Estimates, from a fitted model

Columns: ML-estimated Debye temperature θ_D [kelvin]; ML-estimated bulk modulus [GPa]
La2Co3Si5 is 468 130
Ir$_{2}$Ni$_{15}$O$_{15}$ is 512 200
AsSeS is 173 15
Ir3.6Co0.4 is 397 340
PS$_{2}$ is 205 13
BSnBi$_{3}$ is 116 46
CaSn3Pd is 192 65
Pd$_{0.99}$Ni$_{0.01}$ is 276 190
MoGa$_{2}$ is 390 150
La3ZrSe5 is 241 73
NiSrGdO$_{4}$ is 408 140
Bi$_{1.5}$Ti$_{0.5}$Rh$_{3.5}$S$_{2}$ is 224 130
TiSiIr$_{2}$ is 316 260
Ce$_{3}$Sb$_{5}$Pt is 218 77
TaCu2Sn is 237 140
tetragonal Rh$_{5}$MnP [P4/mmm] is 371 210
Pd$_{4}$MgNd is 269 120
RhBi$_{3}$Zr is 149 73
Ta$_{0.84}$Ru$_{1.16}$ is 312 260
Cs$_{2}$Sb$_{4}$S$_{7}$ is 166 18
MnZrNa$_{2}$KSb$_{3}$ is 172 24
Cu$_{4}$MgGd is 284 90
BiFeSeO is 204 67
cubic ReScBa$_{2}$O$_{6}$ [Fm-3m] is 452 170
IrAl$_{3}$Si is 404 140
orthorhombic Pd$_{3}$Cs$_{2}$Se$_{4}$ [Fddd] is 127 20
PtPd$_{4}$Er is 272 170
cubic Au$_{2}$Lu [Fd-3m] is 216 120
Hg$_{3}$Ir is 137 90
CuTa is 301 180
Ge$_{2}$PIr$_{2}$ is 303 180
SbTe is 172 38